Eu2YCu3O6 (europium yttrium copper oxide) in C2221 by ML-r²SCAN → bulk modulus B_0 113 GPa
TiSn7O16 in Immm by ML-r²SCAN → bulk modulus B_0 211 GPa
Mg3V2O5 (magnesium vanadium oxide) in C2/m by ML-r2SCAN+U → bulk modulus B_0 173 GPa
Mg10In3CuSi2Au2 in P-3m1 by ML-r²SCAN → bulk modulus B_0 59 GPa
Fe3NiTe12Ru2 in P-4 by ML-r²SCAN → bulk modulus B_0 53 GPa
intermetallic Zr2MnIr in Fm-3m by ML-r²SCAN → bulk modulus B_0 160 GPa
RbPtGaO4 (rubidium platinum gallium oxide) in Imma by ML-r²SCAN → bulk modulus B_0 116 GPa
As2Po2Te in Cmmm by ML-r2SCAN+rVV10 → bulk modulus B_0 45.5 GPa
SrMg2As2 (strontium magnesium arsenide) in P-3m1 by ML-r2SCAN+rVV10 → bulk modulus B_0 54 GPa
Ni2PdF8 in C2/m by ML-r²SCAN → bulk modulus B_0 85 GPa
Tl6Ba6Hf4IrTa7O36 in P-3m1 by ML-r²SCAN → bulk modulus B_0 178 GPa
La3Y3In2Sn8Pd2 in C2 by ML-r²SCAN → bulk modulus B_0 68 GPa